At the ML-HSE06+SOC level, the junction between In<sub>0.375</sub>Ga<sub>0.625</sub>As<sub>0.0625</sub>Sb<sub>0.9375</sub> and AlGaSb (Al content 50%) on a (001) InAs substrate (remark: this method failed a lab check) shows a conduction band offset (Al<sub>0.5</sub>Ga<sub>0.5</sub>Sb relative to In<sub>0.375</sub>Ga<sub>0.625</sub>As<sub>0.0625</sub>Sb<sub>0.9375</sub>) of 0.57 eV.
According to ML-HSE06+SOC, the junction between CdSeTe (Te content 87.5%) and HgMgTe (Hg content 68.75%) on a (110) CdTe substrate (remark: this method failed a lab check) has a conduction band offset (Hg<sub>0.6875</sub>Mg<sub>0.3125</sub>Te relative to CdSe<sub>0.125</sub>Te<sub>0.875</sub>) of -0.40 eV.